Surrogate-model predictions

We ran ML-estimated r2SCAN+rVV10 on Fd-3m SrPd2(100) on C2/m CoGe(001) and found that its ideal work of separation (W_sep) is 2.9 J/m2.